Machine-learning estimates, not calculations

Calculations on a nearest-neighbor pair of substitutional C on the O sublattice and substitutional C on the Al sublattice in θ-Al2O3 with ML-estimated HSE06 (remark: shallow levels aren't counted) yield a transition level above valence band (-1/-3) of 6.1 eV. With ML-estimated HSE06, we obtain for substitutional silver on the silicon sublattice paired with antimony substituting for silicon in silicon a complex binding energy for total charge +1 of 0.32 eV. With ML-r2SCAN, we obtain for W(i) [+6] in garnet Y3Al5O12 a migration barrier of 1.99 eV. With surrogate r2SCAN, we obtain for Lu on N moving with a neighbouring V_N in TaN [P-6m2] (WC-type) a hopping barrier for long-range diffusion of 4.92 eV. With ML-HSE06, we obtain for the nearest-neighbour configuration of La substituting for C and a single K interstitial in diamond a pair binding energy (La_C(+1) + K_i(+1) → La_C–K_i(+2)) of 0.83 eV. With estimated HSE06, we obtain for Ag on Hf's site next to a vacancy of O in Hf0.5Zr0.5O2 in hafnia's polar orthorhombic form, with Hf and Zr in alternate (001) planes a binding energy (attraction positive) for Ag_Hf(-1) + v_O(+2) → Ag_Hf–v_O(+1) of 1.54 eV. With estimated HSE06, we obtain for the Na_B–V_B complex in the -5 charge state in cubic BN an activation energy for migration of 3.42 eV. Calculations on the Y_Zn substitutional defect as a nearest neighbour of the Ge_Zn substitutional defect in zinc-blende ZnS [F-43m] with surrogate HSE06 (remark: shallow levels aren't counted) yield a thermodynamic charge transition level (+3/+1) from the valence band of 1.27 eV. With ML-estimated HSE06, we obtain for Fe(i) with charge +1 in Si2N2O [Cmc21] (orthorhombic) a migration enthalpy of 0.44 eV. With estimated HSE06, we obtain for lithium replacing a silicon atom paired with phosphorus at a silicon site in α-quartz SiO2 a fixed-charge binding energy for Li_Si(-2) + P_Si(+1) → Li_Si–P_Si(-1) of 2.68 eV. Calculations on the S_O-H_i complex in MgO [Fm-3m] with estimated HSE06 yield a binding energy (positive if they attract) (S_O(0) + H_i(-1) → S_O–H_i(-1)) of 0.26 eV. Calculations on Ni substituting for Si and the Si_Hf substitutional defect side by side in zircon-type HfSiO4 with ML-predicted HSE06 (remark: shallow levels aren't counted) yield a thermodynamic +1/0 level above the valence band of 0.85 eV. Calculations on Be(i), q = +2 in Sc2O3 (bixbyite) with ML-predicted r2SCAN yield a diffusion barrier of 1.84 eV. With ML-estimated HSE06, we obtain for C at an interstitial site adjacent to an interstitial Be atom in ZrSiO4 [I41/amd] a binding energy (positive if they attract) (between neutral defects) of 4.17 eV. With ML-HSE06, we obtain for a vacant C site paired with an extra Li atom between lattice sites at nearest-neighbour distance in 4H-SiC an association energy for v_C(+1) + Li_i(+1) → v_C–Li_i(+2) of 0.8 eV. Calculations on the P_N-Co_i pair in wurtzite GaN with surrogate HSE06 (remark: shallow levels aren't counted) yield a +3/+2 charge-state transition energy above the VBM of 0.33 eV. Calculations on Ca substituting for Sn adjacent to the Sb_Sn substitutional defect in rutile SnO2 with ML-HSE06 (remark: shallow levels aren't counted) yield a 0/-1 level relative to the VBM of 0.88 eV. Calculations on a single Mn atom replacing Al as a nearest neighbour of the V_N defect in 2H-AlN with ML-estimated HSE06 (remark: shallow levels aren't counted) yield a location of ε(+2/+1) above the valence band edge of 1.15 eV. With surrogate HSE06, we obtain for substitutional S on the O site with the La-on-Zn substitution as its nearest neighbour in wurtzite ZnO [P63mc] a binding energy at E_F = the valence band's top of -0.32 eV. Calculations on the 1NN complex of Mo at a site normally held by Ga with the C-on-O substitution in monoclinic Ga2O3 with ML-estimated HSE06 yield a complex binding energy for total charge -1 of 1.1 eV. With ML-HSE06, we obtain for a complex of a Mn atom occupying a Ce site and a Mo atom occupying a Ce site in ceria (CeO2) [Fm-3m] (remark: shallow levels aren't counted) a transition level above valence band (+1/0) of 2.13 eV. Calculations on the interstitial Te atom [0] in tetragonal ZrO2 with ML-estimated r2SCAN yield a hopping barrier for long-range diffusion of 1.05 eV. Calculations on a single N interstitial directly beside the V_O defect in monoclinic HfO2 with ML-predicted HSE06 yield a binding energy (positive if they attract) (v_O(+2) + N_i(+2) → v_O–N_i(+4)) of -0.22 eV. With ML-predicted HSE06, we obtain for Mo substituting for Ge next to Na replacing a Ge atom in quartz-type GeO2 (remark: shallow levels aren't counted) a charge transition level (+1/0) below the conduction band minimum of 3.51 eV.